ML-DFT (r2SCAN) gives HoAl23Mo3Au4 (P-4m2) a bare plasma frequency ωpl of 2.40 eV.

ML-r2SCAN+rVV10 predicts that glassy HfO₂-Al₂O₃-Ta₂O₅ (molar ratio 79.5:11.4:9) (remark: a learned potential made the glass) has a mass density of 8.39 g/cc.

ML-DFT (r2SCAN) predicts that MgPdSe₂O₆ (C2/c, #15) has an effective mass of a hole (m*h) of 4.4 m0.

ML-r2SCAN with HSE06 band edges predicts that a Sc-site vacancy (VSc) in ZrScAgS₄ (Imma, #74) (remark: further charges may be stable) has a (0/-) thermodynamic transition level above the valence band edge of 0.35 eV.

ML-DFT (r2SCAN) predicts that HgLa₂O₄ (P-3m1, #164) has a clamped-ion dielectric permittivity ε(∞) of 4.13.

ML-DFT (r2SCAN) predicts that ZnMg₂Te₂S (Cmc2₁, #36) has a κL (avg., isotopically pure, 300 K, r2SCAN-BTE) of 7.7 W/(m K).

ML-DFT (r2SCAN) predicts that Sm/Y site exchange in SmY₇O₁₂ (C2/c, #15) (charge: 0) has a formation energy of a close antisite pair of -0.03 eV.

ML-r2SCAN+rVV10 gives Ge7H8Br2Pd (Pnma) an estimated E_gap of 1.38 eV.

ML-DFT (r2SCAN) predicts that W₃Re₆Sc₄Zr₉N₃₀ (R3, #146) has a κL (avg., isotopically pure, 300 K, r2SCAN-BTE) of 7.9 W/(m K).

ML-r2SCAN+rVV10 predicts that K5Pb3Br12 (Pca21) has an estimated E_gap of 0.00 eV.

ML-DFT (r2SCAN) predicts that AgCo₄Ga₂InHf₄ (P-6m2, #187) has an estimated E_gap of 0.00 eV.

ML-r2SCAN+rVV10 gives Al₄Mg₉Sr₃ (Cm, #8) a bare plasma frequency ωpl of 3.01 eV.

ML-r2SCAN with hybrid band edges gives an amorphous GeO₁.₂₂N₀.₅₂/InAlAs₂ stack (remark: a learned potential made the glass; this method failed a lab check) a conduction-band edge of Ge₁O₁.₂₂N₀.₅₂ above that of InAlAs₂ of 0.39 eV.

ML-DFT (r2SCAN) predicts that germanium dissolved at low concentration in Zr (zirconium) (P6/mmm, #191) has a dissolution energy from the elemental solute of -1.08 eV.

ML-r2SCAN+U predicts that Ce7Ba2O16 (I4/mmm) has a bulk modulus K of 152 GPa.

an ML model of a dielectric-dependent hybrid with spin–orbit coupling gives the PbTiO₃/BiScO₃ heterojunction, strained to KTa₀.₅Nb₀.₅O₃ (001) (remark: this method failed a lab check) a valence-band edge of PbTiO₃ above that of BiScO₃ of 0.22 eV.